Surrogate-model predictions

formula & space group & case & functional & remark & result \\
\hline
β-Si3N4 & - & gallium in place of one silicon atom next to hafnium on the silicon site & surrogate HSE06 & - & binding energy for Ga_Si(-1) + Hf_Si(0) → Ga_Si–Hf_Si(-1) -0.03 eV \\
rhombohedral LaAlO3 & R-3c & complex of Nb at a site normally held by Al and Zn at a site normally held by Al at nearest-neighbour separation & ML-estimated HSE06 & shallow levels aren't counted & ε(+2/+1) referenced to the valence band edge 0.37 eV \\
beta-Ga2O3 & - & complex of a single Mo atom replacing Ga and a single Zr atom replacing Ga at nearest-neighbour separation & ML-estimated HSE06 & - & binding energy at E_F = the conduction band's bottom 0.08 eV \\
HfO2 & Pca21 & single N interstitial and one La atom in place of a host Hf atom side by side & ML-HSE06 & - & pair binding energy (La_Hf(-1) + N_i(+2) → La_Hf–N_i(+1)) 0.67 eV \\
hexagonal La2O3 & - & nearest-neighbour pair of the C_La substitutional defect and a single C atom replacing La & ML-predicted HSE06 & - & Fermi-level-dependent binding energy at mid-gap 1.2 eV \\
C & Fd-3m & B on C's site next to interstitial H & surrogate HSE06 & - & fixed-charge binding energy (q = -2) -1.33 eV \\
quartz-type GeO2 & - & interstitial Mn atom carrying total charge +1 & ML-r2SCAN & - & activation energy for migration 0.27 eV \\
periclase (MgO) & - & B on the Mg site paired with Cl replacing an O atom & estimated HSE06 & shallow levels aren't counted & thermodynamic charge transition level (-1/-2) from the valence band 6.49 eV \\